Wherever a method is named below, the value is a machine-learned estimate of what it would give, not a calculation or measurement. Some random noise has been added.

If ML-predicted HSE06 is used for a pair made of hafnium-site indium and hafnium-site boron (In_Hf–B_Hf) in o-HfO2 (Pca21), the resulting binding energy (positive if they attract) (between neutral defects) is 0.5 eV.
Question: For a nearest-neighbor W$_{Ge}$–Sc$_{Si}$ pair in zinc-blende SiGe (ordered alloy phase), what is the pairing energy for neutral defects (positive means attraction) in ML-predicted HSE06? Answer: about 1.61 eV.
Note on interstitial scandium at an interface site in the TaB$_{2}$/SiGe(110) stack (remark: an idealized interface): interfacial segregation energy (energy at the preferred interface site, taking the semiconductor interior as zero) with ML-predicted r²SCAN is -2.34 eV.
With the ML-predicted r²SCAN functional, the relaxed film-substrate work of separation for Mo(110) deposited over 0.92 ML of phosphorus on Y$_{2}$O$_{3}$(110) (remark: not checked against measurements) works out to 0.5 J/m2.
In the ML-predicted HSE06 description of the Mo_{i}–Bi_{O} center in ZrSiO4 (I41/amd), the binding energy of the complex (positive means attraction) for neutral pair from neutral constituents is 4.1 eV.
For C on Ga's site next to interstitial Ni in zinc-blende GaP (F-43m), the ML-predicted HSE06 binding energy of the complex for neutral defects (positive means attraction) is 1.2 eV.
The ML-predicted r²SCAN result for the film-substrate work of separation (including relaxation, with the impurity remaining on the surface where it is more stable) of the Ba(110)-on-B-ended VB$_{2}$(0001) interface carrying a sheet density of 1.3e15 fluorine atoms per cm² (remark: not checked against measurements) is 2.7 J/m2.
The value we adopt for the ML-predicted r²SCAN interface segregation energy (referenced to the dopant inside the semiconductor, negative if the best interface site attracts it) of an extra nickel atom between lattice sites at an interface site in the Mo/Si(100) stack (remark: an idealized interface) is -1.28 eV.
ML-predicted HSE06 puts the binding energy (positive if they attract) (between neutral defects) for the vacancy-silver pair (V_Ge–Ag_Ge) in zincblende Si0.5Ge0.5 (F-43m, ordered arrangement of the alloy atoms) at 1.5 eV.
Evaluating the binding energy of the complex (neutral defects, > 0 is attractive) for C on Si's site next to Ca on Si's site in zinc-blende SiGe (F-43m, an ordered alloy) with ML-predicted HSE06 gives about 0.5 eV.
For the Co(Ge)–Mn(Si) complex in zinc blende SiGe (an ordered alloy), the binding energy (positive if they attract) (between neutral defects) expected from ML-predicted HSE06 is 1.0 eV.
For a system consisting of one chromium atom in an interstitial position at the Au (fcc)/Si(100) interface (remark: an idealized interface), the ML-predicted r²SCAN best-site segregation energy (interface minus semiconductor interior) is -0.68 eV.
We consider O at an interstitial site paired with Ru at an interstitial site in zinc-blende ZnSe (#216), for which the ML-predicted HSE06 E_bind for neutral pair from neutral constituents (> 0 is attractive) is 2.0 eV.
With ML-predicted r²SCAN, the interface segregation energy (lowest-energy interface site minus semiconductor bulk site) for the Sr/Si(100) interface with iron at an interstitial site (remark: an idealized interface) is about -1.44 eV.
Question: For the Hf_i-Fe_Si complex in diamond cubic elemental silicon (Fd-3m), what is the binding energy of the complex (neutral defects, positive if bound) in ML-predicted HSE06? Answer: 2.8 eV.
